Estimated by a model fitted to DFT

{"compound": "3C-SiC", "space_group": "F-43m", "system": "Ge on Si's site next to Te on C's site", "method": "ML-predicted DFT-HSE06", "binding energy (positive if they attract) (between neutral defects) [eV]": -0.12}
{"compound": "HfO2", "space_group": "Pca21", "system": "N migration by the interstitial mechanism, polar orthorhombic, charge +3", "method": "ML-estimated DFT-r2SCAN", "migration barrier [eV]": 0.88}